Estimates, from a fitted model

For each compound: ML-estimated fundamental gap [eV]; ML-estimated highest phonon frequency [cm⁻¹]; ML-estimated volume modulus [GPa]; ML-estimated total thermal conductivity [W/(cm K)]; ML-estimated characteristic Debye temperature [K]
Br2 Mo1 O1 (C2/m, no. 12): 1.41 738 29.1 0.0344 184
Br12 In1 Sb1 Tl4 (Fm-3m, no. 225): 2.44 228 15.2 0.00315 110
Cs2Sn2.97Ge0.03Sb2S10: 2.29 391 20.4 0.0065 185
YLu3O6: 5.55 635 154 0.076 401
Ba3 N2 (Ia-3, no. 206): 0.84 413 38.6 0.0111 168
Cs0.4Na0.6I3: 1.65 189 7.3 0.00334 93.1
Sr0.2Ba0.8O (Fm-3m): 4.14 263 78 0.0143 299
Zn0.73Mn0.27Ga2Se4: 2.41 279 47.5 0.0244 249
EuNd0.2Gd1.8O4: 2.57 577 119 0.0217 349
Cl2 Cu2 Eu1 S2: 1.55 368 48.5 0.0130 218
Fe1 O6 Os1 Sr2: 1.14 752 158 0.0382 407
Cs2Al2GeS6: 3.48 535 17.3 0.0092 197
Hg1 Se2: 1.24 246 46.7 0.0096 160
BiCuO2Cl (I4/mmm): 1.66 630 60 0.0165 246
Gd2S2.85Se0.15: 2.58 332 81 0.0134 281
Hg3 I8 K2: 2.54 190 11.7 0.00298 92.7
Ga0.99In0.01P: 2.26 375 86 0.52 440
HoN0.85C0.15: 1.33 440 172 0.056 442
Cu7 Ge1 I1 S1 Se4: 1.39 327 63 0.0077 229
Ni1 O6 Sn1 Y2 (P21/c, no. 14): 3.47 681 175 0.0330 491
TlNbS3: 0.87 412 34.1 0.0093 205
Mo0.91Nb0.09S2: 1.69 470 56 0.375 315
Si3N3.8As0.2 (P31c, no. 159): 5.31 1042 217 0.317 895
Ba0.8Yb1.2NiMoO6: 1.73 787 139 0.0284 381
Cl3 Cr1 H3: 3.22 1965 14.7 0.0163 247
Sc0.91Al0.09N: 1.50 595 216 0.098 827
Cs0.7Rb1.3ZrCl4Br2 (Fm-3m, no. 225): 3.84 327 12.8 0.0053 149
Rb1.56Ti7.6Ni0.4O16: 2.77 911 139 0.0203 523
NaTe2Tl (I-4m2): 0.59 172 20.8 0.0152 124
Eu2 Ga3 Ge2 S24 Tm9: 2.32 405 68 0.0115 276
SnSe1.92S0.08: 1.22 283 32.4 0.0399 181
Au2O: 1.85 550 79 0.0376 99.1